Surrogate-model predictions

MnAs(10-10) covered by V$_{6}$Si$_{5}$(011) | ML-estimated r²SCAN+rVV10 | ideal work of separation 2.2 J m-2